Estimated by a model fitted to DFT

At the estimated HSE level, the Fe-Na pair (Fe_{i}–Na_{Hf}) in monoclinic HfO2 (space group P2_1/c) (remark: shallow levels aren't counted) shows a charge-state transition level (−1/−2) referenced to the VBM of 3.27 eV. At the estimated HSE level, N on S's site next to Sr on Mo's site in 2H-MoS2 (space group P63/mmc) (remark: shallow levels aren't counted) shows a charge-state transition level (−1/−2) referenced to the VBM of 0.88 eV. According to ML-HSE, the N-H pair (N_{i}–H_{i}) in 2H-AlN (remark: shallow levels aren't counted) has a charge-state transition level (0/−2) referenced to the VBM of 4.27 eV. At the ML-estimated HSE level, interstitial Cr next to interstitial Cr in diamond cubic Si (space group Fd-3m) (remark: shallow levels aren't counted) shows a charge-state transition level (+1/0) referenced to the VBM of 0.99 eV. According to ML-estimated HSE, the Si-C pair (SiHf–CSi) in HfSiO4 (space group I4_1/amd) (remark: shallow levels aren't counted) has a charge-state transition level (−2/−4) referenced to the VBM of 6.38 eV. According to ML-predicted HSE, As on C's site next to B on C's site in 4H-SiC (space group P63mc) (remark: shallow levels aren't counted) has a charge-state transition level (+1/0) referenced to the VBM of 0.44 eV. At the ML-estimated HSE level, the vacancy-Nb pair (VSi–NbSi) in α-quartz SiO2 (remark: shallow levels aren't counted) shows a charge-state transition level (0/−1) referenced to the VBM of 3.97 eV. According to ML-predicted HSE, the Te-Te pair (TeO–TeO) in monoclinic Ga2O3 (remark: shallow levels aren't counted) has a charge-state transition level (+6/+4) referenced to the VBM of 0.54 eV. At the ML-estimated HSE level, the Sr-Ga pair (SrLa–GaLa) in A-type La2O3 (remark: shallow levels aren't counted) shows a charge-state transition level (−1/−3) referenced to the VBM of 4.47 eV. According to ML-predicted HSE, the Mn-Ga pair (MnHf–GaHf) in ZrHfO4 (space group Pc) (alloy in an ordered configuration) (remark: shallow levels aren't counted) has a charge-state transition level (−3/−4) referenced to the VBM of 4.9 eV. At the ML-estimated HSE level, the Cr-As pair (Cr_{i}–As_{O}) in rock salt MgO (remark: shallow levels aren't counted) shows a charge-state transition level (+3/+2) referenced to the VBM of 1.51 eV. At the estimated HSE level, As on Se's site next to C on Se's site in 2H-WSe2 (space group P63/mmc) (remark: shallow levels aren't counted) shows a charge-state transition level (0/−1) referenced to the VBM of 0.42 eV.